formula	space group	case	theory	remark	result
bilayer InGeTe	-	-	ML-r2SCAN+rVV10	this method failed a lab check	interfacial work of separation 0.253 J m⁻²
orthorhombic Ag$_{6}$Ga$_{2}$Mg$_{3}$Rh$_{3}$Zn$_{6}$	#71	-	ML-PBEsol	-	modulus of elasticity in shear 38.4 GPa
tetragonal BiSn$_{5}$Y$_{8}$	#82	-	ML-r2SCAN	-	formation energy from the elements -0.90 eV/atom
AlP/In$_{0.6875}$Ga$_{0.3125}$As$_{0.0625}$P$_{0.9375}$ heterostructure on a (001) GaAs substrate	-	-	ML-HSE06 + SOC	this method failed a lab check	valence band lineup (AlP measured from In$_{0.6875}$Ga$_{0.3125}$As$_{0.0625}$P$_{0.9375}$) -0.54 eV
RhPd	R-3m	(0001) surface	ML-RPBE	-	H adsorption energy (RPBE) -0.28 eV
a-SiO$_{2}$-Y$_{2}$O$_{3}$-La$_{2}$O$_{3}$ (molar ratio 71:23.9:5.2)	-	-	an ML model of a learned potential	-	volumetric mass density 3.78 g cm⁻³
(11$\bar{2}$0) rhombohedral Al$_{4}$Se$_{8}$Sn surface	#160	-	ML-r2SCAN	-	specific surface energy 0.35 J m⁻²
HfMn3W7N5	Cm	-	ML-r2SCAN, quasi-harmonic to first order	-	α$_{V}$/3 at room temperature (r2SCAN) 5.8 10⁻⁶/K
In0.5Al0.5As0.75Sb0.25/In0.125Al0.8125Ga0.0625As0.625Sb0.375 on InAs0.4375P0.5625(110)	-	-	ML-HSE06 + SOC	this method failed a lab check	valence band lineup (In$_{0.5}$Al$_{0.5}$As$_{0.75}$Sb$_{0.25}$ measured from In$_{0.125}$Al$_{0.8125}$Ga$_{0.0625}$As$_{0.625}$Sb$_{0.375}$) 0.00 eV
rhombohedral C$_{2}$Ga$_{3}$N$_{2}$Sc	#148	point defect $\mathrm{V_{Sc}}$	ML-r2SCAN with HSE06 band edges	further charges may be stable	(0/−1) thermodynamic transition level above the valence band edge 0.20 eV
(105) tetragonal H$_{8}$Li$_{2}$Zr$_{5}$ surface	#139	-	ML-PBEsol	-	specific surface energy 1.43 J m⁻²
(11$\bar{2}$0) rhombohedral MgO$_{3}$Pt surface	#161	-	ML-r2SCAN	-	E$_{vac}$ − E$_{VBM}$ 6.28 eV
rhombohedral NaSmTe$_{2}$	#166	-	ML-r2SCAN+rVV10	-	formation energy from the elements -1.58 eV/atom
(01$\bar{1}$2) rhombohedral CaO$_{6}$SnTi$_{2}$ surface	#146	-	ML-r2SCAN	-	E$_{vac}$ − E$_{VBM}$ 4.98 eV
monoclinic Ag$_{3}$Al$_{3}$Mg$_{2}$Po$_{12}$Zn$_{4}$	#4	-	ML-r2SCAN	-	r2SCAN-calculated ε$_{inf}$ 9.8
orthorhombic As$_{4}$Y$_{5}$	#64	-	ML-r2SCAN	-	estimated E$_{g}$ 0.00 eV